Estimated by a model fitted to DFT

Within ML-HSE06 hybrid DFT, Sc_Si–Sr_Si in α-quartz SiO₂ [P3₂21, trigonal] (remark: shallow levels aren't counted) is found to have a transition level above valence band (0/-1) of 2.14 eV.
C_In–In_O in bixbyite In₂O₃ was studied in ML-HSE06 hybrid DFT (remark: shallow levels aren't counted), where its transition level above valence band (+6/+4) equals 0.86 eV.
P on Ga's site next to P on Ga's site in beta-Ga2O3 [C2/m] was studied in ML-HSE06 hybrid DFT (remark: shallow levels aren't counted), where its transition level above valence band (+4/+2) equals 2.79 eV.
Within ML-HSE06 hybrid DFT, Coᵢ–Hfᵢ in baddeleyite-type HfO₂ (remark: shallow levels aren't counted) is found to have a transition level above valence band (-1/-2) of 5.47 eV.
Within estimated HSE06 hybrid DFT, Nb_B–O_N in hexagonal BN (remark: shallow levels aren't counted) is found to have a transition level above valence band (+1/0) of 3.57 eV.
Within surrogate HSE06 hybrid DFT, Ni_In–P_In in InP (remark: shallow levels aren't counted) is found to have a transition level above valence band (+1/0) of 1.18 eV.
Selenium on a lattice site neighboring a vanadium interstitial in Si was studied in ML-estimated HSE06 hybrid DFT (remark: shallow levels aren't counted), where its transition level above valence band (+1/0) equals 0.97 eV.
A complex of a manganese dopant on an yttrium site and an yttrium vacancy in C-type Y₂O₃ was studied in ML-HSE06 hybrid DFT (remark: shallow levels aren't counted), where its transition level above valence band (-3/-4) equals 3.59 eV.
Within surrogate HSE06 hybrid DFT, As_Mg–La_Mg in MgO (remark: shallow levels aren't counted) is found to have a transition level above valence band (0/-1) of 6.16 eV.
Within estimated HSE06 hybrid DFT, Ba_Sn–I_O in tetragonal rutile SnO₂ (remark: shallow levels aren't counted) is found to have a transition level above valence band (+1/-1) of 1.54 eV.
Within surrogate HSE06 hybrid DFT, Zn_Ge–Zn_Ge in Ge (remark: shallow levels aren't counted) is found to have a transition level above valence band (-2/-3) of 0.49 eV.
Be on Zr's site next to Ta on Zr's site in monoclinic ZrO2 [P21/c] was studied in surrogate HSE06 hybrid DFT (remark: shallow levels aren't counted), where its transition level above valence band (+1/-1) equals 1.23 eV.